Machine-learning estimates, not calculations

Calculations on Hf2S (0001) on cubic CdS (110) with ML-estimated r2SCAN+rVV10 (remark: this method failed a lab check: work of separation) yield a work of separation W_sep of 2.85 J m⁻².
Calculations on SiC (111)A [F-43m] on cubic CdS (110) with ML-estimated r2SCAN+rVV10 yield a work of separation W_sep of 1.73 J m⁻².
With ML-estimated r2SCAN+rVV10, we obtain for Pnma NiSi(001) on F-43m BeS(100) (remark: this method failed a lab check: work of separation) a work of separation W_sep of 1.54 J m⁻².
With ML-estimated r2SCAN+rVV10, we obtain for YGe (010) on InSb (100) (remark: this method failed a lab check: work of separation) a work of separation W_sep of 1.31 J m⁻².
With ML-estimated r2SCAN+rVV10, we obtain for TaO2 (100) on Co2MnSn (100) a work of separation W_sep of 2.05 J m⁻².
With ML-estimated r2SCAN+rVV10, we obtain for BaNiO3 (10-10) on SrSb2O6 (11-20) a work of separation W_sep of 0.7 J m⁻².
With ML-estimated r2SCAN+rVV10, we obtain for NiAs (10-10) on ZnSnF6 (01-12) (remark: this method failed a lab check: work of separation) a work of separation W_sep of 0.33 J m⁻².
With ML-estimated r2SCAN+rVV10, we obtain for Pm-3m KNiF3(100) on Pnnm FeP2(101) a work of separation W_sep of 0.9 J m⁻².
Calculations on Mo3Ga (110) on Ru (0001) with ML-estimated r2SCAN+rVV10 yield a work of separation W_sep of 5.11 J m⁻².
Calculations on SrSn (001) on HgIn (10-14) with ML-estimated r2SCAN+rVV10 yield a work of separation W_sep of 1.29 J m⁻².
Calculations on Bi12GeO20 (110) on LiF (100) with ML-estimated r2SCAN+rVV10 yield a work of separation W_sep of 0.33 J m⁻².
Calculations on FePd (001) on Zr3Te (110) with ML-estimated r2SCAN+rVV10 yield a work of separation W_sep of 4.47 J m⁻².
With ML-estimated r2SCAN+rVV10, we obtain for HoTl (111) on CaCd2As2 (0001) (remark: this method failed a lab check: work of separation) a work of separation W_sep of 1.58 J m⁻².
With ML-estimated r2SCAN+rVV10, we obtain for ZnSe (110) on SiS2 (100) a work of separation W_sep of 0.16 J m⁻².
Calculations on AlN (10-10) on LaLuO3 (111) with ML-estimated r2SCAN+rVV10 yield a work of separation W_sep of 1.96 J m⁻².
Calculations on CuAu (110) on PrOI (001) with ML-estimated r2SCAN+rVV10 (remark: this method failed a lab check: work of separation) yield a work of separation W_sep of 0.4 J m⁻².
Calculations on Pm-3m ThRh3(100) on P21/m HfSe3(001) with ML-estimated r2SCAN+rVV10 (remark: this method failed a lab check: work of separation) yield a work of separation W_sep of 2.13 J m⁻².
With ML-estimated r2SCAN+rVV10, we obtain for P63/mmc MnAs(10-10) on I4/mmm TiAl3(001) a work of separation W_sep of 2.31 J m⁻².
With ML-estimated r2SCAN+rVV10, we obtain for Pm-3m CuAu3(110) on P63/mmc VP(10-10) a work of separation W_sep of 2.13 J m⁻².
Calculations on TiSe2 (0001) on Cu3Au (111) with ML-estimated r2SCAN+rVV10 yield a work of separation W_sep of 1.09 J m⁻².
With ML-estimated r2SCAN+rVV10, we obtain for LiI (111) on K2Se3 (110) a work of separation W_sep of 0.36 J m⁻².
Calculations on Nb3S4 (11-20) on Ba2ZnBi2 (110) with ML-estimated r2SCAN+rVV10 (remark: this method failed a lab check: work of separation) yield a work of separation W_sep of 0.92 J m⁻².
Calculations on AlB2-type YSi2 (11-20) on CaAgP (10-10) with ML-estimated r2SCAN+rVV10 (remark: this method failed a lab check: work of separation) yield a work of separation W_sep of 1.95 J m⁻².
With ML-estimated r2SCAN+rVV10, we obtain for Ca (111) deposited on VSi-ended A15-type V3Si (001) (remark: this method has passed no lab check, and failed one on pairs that react) a work of separation W_sep of 2.39 J m⁻².
With ML-estimated r2SCAN+rVV10, we obtain for Pm-3m ThRh3(100) on Fm-3m MgO(100) (remark: this method failed a lab check: work of separation) a work of separation W_sep of 1.76 J m⁻².
With ML-estimated r2SCAN+rVV10, we obtain for Fm-3m Al(110) on Pm-3m YZn(100) a work of separation W_sep of 2.53 J m⁻².
Calculations on Fm-3m HfN(100) on Fm-3m Cu(111) with ML-estimated r2SCAN+rVV10 yield a work of separation W_sep of 2.62 J m⁻².
With ML-estimated r2SCAN+rVV10, we obtain for BaSb2O6 (11-20) on AuBr (001) a work of separation W_sep of 0.21 J m⁻².
Calculations on bcc W (100) on ThOSe (001) with ML-estimated r2SCAN+rVV10 (remark: this method failed a lab check: work of separation) yield a work of separation W_sep of 1.78 J m⁻².
Calculations on Pm-3m VRh3(111) on P6/mmm TiB2(0001) with ML-estimated r2SCAN+rVV10 yield a work of separation W_sep of 5.92 J m⁻².
With ML-estimated r2SCAN+rVV10, we obtain for Pm-3m ScPt3(100) on P63/mmc CuAlO2(10-10) (remark: this method failed a lab check: work of separation) a work of separation W_sep of 1.73 J m⁻².
With ML-estimated r2SCAN+rVV10, we obtain for monoclinic BiVO4 (010) on K2PtCl4 (001) a work of separation W_sep of 0.24 J m⁻².